Rough figures, taken from calculations and perturbed at random

α-Al2O3 in R-3c, Ge at a site normally held by Al with an extra O atom between lattice sites as its nearest neighbour by approximate HSE06 -> binding energy for Ge_Al(+1) + O_i(-2) → Ge_Al–O_i(-1) 0.63 eV
monoclinic ZrO2, chlorine atom occupying an oxygen site next to interstitial fluorine by approximate HSE06 (remark: F_i can rearrange into a lower defect) -> binding energy associated with Cl_O(0) + F_i(-1) → Cl_O–F_i(-1) 0.93 eV
wurtzite GaN in P63mc, single In atom replacing Ga next to a single F interstitial by approximate HSE06 (remark: In_Ga–F_i(+1) is lower with its parts further apart; In_Ga–F_i can rearrange into a lower defect; the host may rearrange around In_Ga–F_i(+1)) -> +1/-1 thermodynamic level (from VBM) 0.77 eV
monoclinic HfO2, complex of substitutional Sn on the Hf sublattice and a N_i interstitial by approximate HSE06 (remark: N_i can rearrange into a lower defect) -> binding energy for Sn_Hf(0) + N_i(+2) → Sn_Hf–N_i(+2) 0.02 eV
SrTiO3 in I4/mcm, migration of interstitial S, tetragonal, charge 0 by approximate HSE06 -> migration barrier (in all three dimensions) 1 eV
HfZrO4 in Pc, complex of substitutional F on the O sublattice and N in place of one O atom, an ordered alloy by approximate HSE06 -> thermodynamic 0/-1 level above the valence band 5.18 eV
β-Si3N4, Al on Si's site next to Mg on Si's site by approximate HSE06 -> -2/-3 level below the conduction band minimum 3.8 eV
4H-SiC, Mg on Si's site next to Sc on Si's site by approximate HSE06 -> binding energy (positive if they attract) (Mg_Si(-1) + Sc_Si(-1) → Mg_Si–Sc_Si(-2)) -0.18 eV
wurtzite ZnO, Sn on Zn's site next to Sn on Zn's site by approximate HSE06 (remark: Sn_Zn–Sn_Zn(+4) may not be converged) -> pair binding energy at total charge +4 -1.35 eV
wurtzite AlN in P63mc, C atom occupying a N site paired with a Hf atom occupying an Al site by approximate HSE06 -> association energy for C_N(-1) + Hf_Al(+1) → C_N–Hf_Al(0) 1.12 eV
monoclinic Ga2O3, Be on Ga's site next to Zn on Ga's site by approximate HSE06 -> fixed-charge binding energy for Be_Ga(0) + Zn_Ga(-1) → Be_Ga–Zn_Ga(-1) 0.53 eV
zinc-blende GaAs, complex of magnesium at a gallium site and silicon at a gallium site by approximate HSE06 -> neutral complex dissociation energy 1.47 eV
2H-MoS2, substitutional Re on the Mo sublattice next to a H atom at an interstitial site by approximate HSE06 (remark: the donor level of Re_Mo is probably too deep) -> energy released by the reaction Re_Mo(0) + H_i(0) → Re_Mo–H_i(0) 0.51 eV
In0.5Ga0.5As, with In and Ga in alternate (001) planes (the real alloy is mostly random), S on As's site next to a vacancy of In by approximate HSE06 (remark: v_In can rearrange into a lower defect) -> complex binding energy for total charge -1 0.6 eV
2H-WS2, vacancy left by a missing W atom immediately neighbouring the O-on-S substitution by approximate HSE06 -> thermodynamic charge transition level (0/-1) from the valence band 0.33 eV
zinc-blende ZnSe, In on interstitial sites [+3] by approximate r2SCAN -> rate-limiting migration barrier (in all three dimensions) 1.5 eV